These calculated values have been blurred a little, so none is exact

approximate HSE06 run on wurtzite GaN, As substituting for N adjacent to Al occupying one Ga site finished: position of the +1/0 level above the VBM = 0.07 eV